Predictions of a model fitted to DFT (not calculations):

At the ML-DFT-r2SCAN level, W3Pd on amorphous HfO2 (remark: a learned potential made the glass) shows a work per unit area to separate the interface without relaxation of 2.26 J m-2.

At the ML-DFT-r2SCAN level, largely disordered HfAl on amorphous ZrO2 (remark: a learned potential made the glass) shows a work per unit area to separate the interface without relaxation of 3.75 J m-2.